Output of a DFT surrogate for known or invented materials (not calculations)

With ML-r2SCAN+rVV10, we obtain for amorphous Sc50Ta30Hf20 oxide (remark: a learned potential made the glass) a Young's modulus (Y) of 127 GPa.

Calculations on tetragonal Zn$_3$NiMg$_4$ (P4/mmm) with ML-DFT-r2SCAN yield a plasma frequency ω$_p$ of 7.02 eV.